Machine-learning estimates:

Si0.34375Ge0.65625/Si0.8125Ge0.1875 on a (110) Ge substrate
functional: ML-HSE06 + SOC
remark: this method failed a lab check
VBO (Si0.34375Ge0.65625 relative to Si0.8125Ge0.1875): 0.25 eV

La3CuGeS7 (space group P6_3), Zr_La
functional: ML-DD-RSH-CAM
remark: further charges may be stable
(+/0) level relative to the valence band maximum: 2.29 eV

B8H17N5O2 (space group Cc)
functional: ML-r²SCAN+rVV10
effective mass (holes): 12.2 m₀

NiRh on amorphous SiO2
functional: ML-DFT (r2SCAN)
remark: a learned potential made the glass
unrelaxed work of adhesion: 0.75 J/m2

Rh2Sn/AlN(0001)
functional: ML-r²SCAN with HSE06 band edges
remark: this method failed a lab check
φ_Bn: 2.53 eV

lanthanum iridium antimonide (LaIrSb) (space group P6_3/mmc), (10-12) surface
functional: ML-r²SCAN+rVV10
vacuum work function: 3.59 eV

In0.125Ga0.875As0.4375P0.5625/GaP on a (110) Si substrate
functional: ML-HSE06 + SOC
remark: this method failed a lab check
CBO (GaP relative to In0.125Ga0.875As0.4375P0.5625): 0.11 eV

NaCu2PSe4 (110) surface (space group I-42m)
functional: ML-r²SCAN+rVV10
E_vac − E_VBM: 5.02 eV

barium calcium sulfide (BaCa4S5) (space group I4/mmm)
functional: ML-DFT (r2SCAN)
estimated bandgap: 2.48 eV

NbRu3Ga2 intermetallic (space group P4/mmm), (113) surface
functional: ML-DFT (r2SCAN)
surface energy: 2.37 J/m2

indium tin tantalum oxide (InSnTaO6) (space group P312), Sn_i
functional: ML-hybrid DFT (HSE06)
remark: further charges may be stable
(+/0) level relative to the valence band maximum: 3.93 eV

In4NiTePd2 (space group P2_1/c)
functional: ML-DFT (r2SCAN)
shear modulus G: 30.4 GPa